Estimated by a model fitted to DFT

estimated r2SCAN+rVV10 gives the CsCl-type NdCd(111)/cubic SrTiO3(100) interface (remark: this method failed a lab check: work of separation) a separation work of 2.3 J m-2.

estimated r2SCAN+rVV10 predicts that I4/mcm Ta5Si3(110) on I4/mmm NbPd3(112) has a separation work of 4.2 J m-2.

estimated r2SCAN+rVV10 gives P4/mmm FePd(001) on Fm-3m ThSe(100) a separation work of 2.7 J m-2.

estimated r2SCAN+rVV10 predicts that the hexagonal NbSi2(0001)/hexagonal WS2(0001) interface (remark: this method failed a lab check: work of separation) has a separation work of 0.7 J m-2.

estimated r2SCAN+rVV10 gives Pbca ZnSb(100) on Fddd RuAl2(101) a separation work of 1.6 J m-2.

estimated r2SCAN+rVV10 predicts that the cubic FeCo(110)/tetragonal TaMoN(001) interface has a separation work of 2.4 J m-2.

estimated r2SCAN+rVV10 gives P42/mnm MgH2(101) on R-3m Ba2PCl(0001) a separation work of 0.4 J m-2.

estimated r2SCAN+rVV10 gives the α-Pa(110)/tetragonal CuGaS2(101) interface (remark: this method failed a lab check: work of separation) a separation work of 2.4 J m-2.